The accepted ML-estimated fundamental gap of KBi3Se5 is 0.11 electron volts. The accepted ML-estimated atomic volume Ω of Fe0.12V1.88O3 is 10.4 Å³. The accepted ML-estimated atomic volume Ω of P2_1/c GeH14C6Se2F4 is 10.9 Å³. The accepted ML-estimated Young's modulus of Mn2Se is 110 gigapascals.